- Co3N2: ML-estimated formation enthalpy ~ 0.01 eV/atom
- CsO3 [I4/mcm, #140]: ML-estimated formation enthalpy ~ -0.61 eV/atom
- K0.86Na1.14MgC2O6: ML-estimated formation enthalpy ~ -2.1 eV/atom
- Ca2LaNbAl4O12: ML-estimated formation enthalpy ~ -3.5 eV/atom
- OsCl4: ML-estimated formation enthalpy ~ -0.51 eV/atom
- Sm2Pb2O7: ML-estimated formation enthalpy ~ -2.5 eV/atom
- InSn: ML-estimated formation enthalpy ~ -0.04 eV/atom
- Ge0.96Si0.04O2 [P3121]: ML-estimated formation enthalpy ~ -2.0 eV/atom